Te6AlSe5 in C2/m was studied in ML-r²SCAN+rVV10, where its plasma frequency ω$_{p}$ equals 3.45 eV.
Fe$_{4}$TiMg in F-43m was studied in ML-r2SCAN meta-GGA, where its plasma frequency ω$_{p}$ equals 3.90 eV.
Within ML-r2SCAN meta-GGA, PdAg$_{2}$Zn$_{4}$La$_{7}$ in I4/mcm is found to have a plasma frequency ω$_{p}$ of 2.43 eV.
Within ML-r2SCAN meta-GGA, Si$_{2}$Rh$_{4}$InNi$_{3}$ in Amm2 is found to have a plasma frequency ω$_{p}$ of 3.04 eV.
Within ML-r2SCAN meta-GGA, Ga$_{2}$CoNb$_{5}$ in I4/mcm is found to have a plasma frequency ω$_{p}$ of 2.49 eV.
IrY$_{6}$La$_{2}$ in Fm-3m was studied in ML-r2SCAN meta-GGA, where its plasma frequency ω$_{p}$ equals 2.26 eV.
Within ML-r2SCAN meta-GGA, Sc3Cr6FeCo6Ir2 in P-3 is found to have a plasma frequency ω$_{p}$ of 1.90 eV.
Within ML-r2SCAN meta-GGA, Zn$_{2}$AuLu in Cmcm is found to have a plasma frequency ω$_{p}$ of 4.97 eV.
Zn$_{5}$Nb$_{4}$Ti$_{2}$Ge$_{4}$ in I4/mmm was studied in ML-r2SCAN meta-GGA, where its plasma frequency ω$_{p}$ equals 2.79 eV.
Within ML-r2SCAN meta-GGA, Au$_{4}$Zn$_{7}$Mg$_{10}$Y in P-4m2 is found to have a plasma frequency ω$_{p}$ of 4.94 eV.
PdCeGe in P-62m was studied in ML-r2SCAN meta-GGA, where its plasma frequency ω$_{p}$ equals 1.78 eV.
Within ML-r2SCAN meta-GGA, Ni$_{4}$La$_{2}$P$_{3}$ in I-4m2 is found to have a plasma frequency ω$_{p}$ of 2.51 eV.